# Predictions of a model fitted to DFT for real and hypothetical materials

Crystal & Space group & Case & Theory & Remark & IP [eV] \\
\hline
LaYTiO5 & P4/mmm & (102) surface, from the bulk band edges & ML-r²SCAN & - & 5.9 \\
KMgAsO$_4$ & Pc & (010) surface plane, from the bulk band edges & ML-HSE & - & 8.1 \\
Mn$_3$TiO$_8$ (manganese titanium oxide) & Pm & (11$\bar{1}$) surface plane, from the bulk band edges & ML-HSE & - & 8.6 \\
Sr3GeO5 & P4/ncc & (101) surface, from the bulk band edges & ML-HSE & - & 5.7 \\
ZnGeAsP & Cc & (110) surface plane, from the bulk band edges & ML-r²SCAN & - & 4.9 \\
NaYZnWO$_6$ & P2$_1$ & (100) surface plane, from the bulk band edges & ML-HSE & - & 7.4 \\
CuNiGe$_2$O$_6$ & C2/c & (30$\bar{1}$) surface plane, from the bulk band edges & ML-HSE & - & 8.1 \\
K$_3$Ho(PO$_4$)$_2$ & P2$_1$/m & (100) surface plane, from the bulk band edges & ML-HSE & 4f levels left out & 5.4 \\
Sm(SeO$_3$)Cl & Pnma & (101) surface plane, from the bulk band edges & ML-r²SCAN & 4f levels left out & 7.9 \\
Ca$_3$ZnO$_4$ (calcium zinc oxide) & P4/mmm & (112) surface plane, from the bulk band edges & ML-r²SCAN & - & 4.2 \\
KLi$_3$GeO$_4$ & P$\bar{1}$ & (10$\bar{1}$) surface plane, from the bulk band edges & ML-r²SCAN & - & 4.8 \\
NaHfF$_5$ (sodium hafnium fluoride) & Immm & (150) surface plane, from the bulk band edges & ML-HSE & - & 10.9 \\
KSrPO$_4$ (potassium strontium orthophosphate) & Pnma & (100) surface plane, from the bulk band edges & ML-r²SCAN & - & 4.8 \\
Li2Zr2Rh2TlSb & P-4m2 & (001) surface, from the bulk band edges & ML-HSE & - & 3.7 \\
CaSi$_2$La$_2$O$_8$ & P$\bar{1}$ & (001) surface plane, from the bulk band edges & ML-r²SCAN & - & 6.4 \\
Yb2ScTaO6 & R3 & (11-23) surface, from the bulk band edges & ML-r2SCAN+U & - & 2.9 \\
Cr$_2$Cu$_2$As$_3$S$_{12}$N & P$\bar{1}$ & (100) surface plane, from the bulk band edges & ML-r²SCAN & - & 5.7 \\
Ag$_2$Cu$_2$TeO$_6$ & C2/m & (010) surface plane, from the bulk band edges & ML-r²SCAN & - & 5.5 \\
SrAl$_4$Sb$_2$O$_{12}$ & I4/m & (101) surface plane, from the bulk band edges & ML-HSE & - & 7.3 \\
Rb2GeF6 & P-3m1 & (10-10) surface, from the bulk band edges & ML-r²SCAN & - & 7.9 \\
Zn$_2$Si$_2$AsP$_3$ & C2 & (001) surface plane, from the bulk band edges & ML-HSE & - & 5.2 \\
La2HfO5 & C2/c & (11-1) surface, from the bulk band edges & ML-HSE & - & 6.2 \\
SrYCuO$_3$ (strontium yttrium copper oxide) & Cmcm & (001) surface plane, from the bulk band edges & ML-HSE & - & 5.0 \\
C$_3$H$_8$N$_4$O$_2$ & C2/c & (010) surface plane, from the bulk band edges & ML-HSE & - & 6.7 \\